# Properties predicted by machine learning (not calculations)

AgSi3 in P63/mmc
functional: ML-DFT-r2SCAN
Fermi-level density of states: 0.280 per eV per atom

GaAsP8 in R3
functional: ML-DFT-r2SCAN
hydrostatic bulk modulus: 29 GPa

CsEuAsS3 in P2_1/c
functional: ML-r2SCAN+rVV10
Poisson's ratio: 0.284

R-3 BaSnF6(11-20) on R-3 ZnGeO3(0001)
functional: ML-r2SCAN+rVV10
minimum interfacial distance: 2.07 Å

RbTl4Cl5 in Immm
functional: ML-r2SCAN+rVV10 shifted to the HSE06 gap
direct absorption onset at α = 10 μm⁻¹: 4.22 eV

CoSnBr in P2_13
functional: ML-DFT-r2SCAN
amorphous limit of the lattice thermal conductivity: 0.697 W/m-K

Se6H5FSr2O4 in Pc
functional: ML-DFT-HSE06
estimated direct band gap: 2.75 eV

Tl6Ga2TeSeO6 in P1
functional: ML-r2SCAN+rVV10
crystal density: 7.99 g/cc

NaCu2AsS4 in I-42m
functional: ML-DFT-r2SCAN
bulk-to-shear modulus ratio: 2.92

Pm-3m KMgF3(100) on I-42m Cu2CdSnS4(001)
functional: ML-r2SCAN+rVV10
minimum interfacial distance: 2.28 Å

NbAl24Ni8Rh2 in I4_1/a
functional: ML-DFT-r2SCAN
single-crystal elastic constant C11: 231 GPa

W13Mo3 in Amm2
functional: ML-DFT-r2SCAN
density of electronic states at εF: 0.400 per eV per atom